Surrogate-model predictions for known or invented materials (not first-principles results).

* In6TeSe2S12 (space group P21): ML-r2SCAN and r2SCAN+rVV10 ε_s 16.5
* cubic LiSr2Cl5 (space group F-43m, cubic): ML-DFT (r2SCAN) ε_s 8.3
* orthorhombic GdLuO3 (space group Pnma, orthorhombic): ML-DFT (r2SCAN) ε_s 32.1
* tetragonal Ge3SiO4Se4 (space group P-4, tetragonal): ML-r2SCANh ε_s 5.99